# Properties predicted by machine learning for possibly hypothetical materials (not first-principles results)

When Nb and V on each other's sites in Nb9VO25 (space group I-4) (charge: 0) is calculated with ML-r2SCAN, the site-exchange energy for two neighboring atoms is 1.14 eV.
When the Ta–Fe antisite pair in Ta-Fe compound TaFe3 (space group P3_121, no. 152) (charge: 0) is calculated with ML-r2SCAN, the site-exchange energy for two neighboring atoms is 0.61 eV.